Rough figures, taken from calculations and perturbed at random.

Applied to SiO₂(100) [P4₁2₁2]/rhombohedral KNdTe₂(101̄4), approximate r2SCAN+rVV10 gives the interfacial work of separation as 1.8 J/m2.
Approximate DFT-HSE06 | fluorine at an interstitial site neighboring carbon at an interstitial site in diamond cubic Si (remark: at or just beyond a band edge in HSE06) | (0/+2) level relative to the valence band maximum | about -0.61 eV
Note on hexagonal Zr₅Ge₃(101̄0)/cubic MgAl₂O₄(110) (remark: this method failed a lab check: work of separation): interfacial work of separation with approximate r2SCAN+rVV10 is 1.82 J/m2.
Checked the approximate DFT-r2SCAN band offset shift (Al₀.₂₅Ga₀.₇₅N − GaN) for In in place of Al or Ga at the interface of Al0.25Ga0.75N on GaN(0001) (0.71×10¹⁴ per cm²) and got -0.01 eV.
Density functional theory with approximate DFT-r2SCAN puts the migration barrier ΔE_m in all three dimensions (upper limit) for interstitial chlorine diffusion in θ-Al₂O₃ (C2/m, no. 12, charge state +1) at about 2.33 eV.
At the approximate DFT-r2SCAN level, the E_bind of the vacancy-impurity complex (attractive if > 0) for diffusion of the Ni_Ti-Vac_Ti complex in hcp Ti (P6₃/mmc, no. 194) is about 0.10 eV.
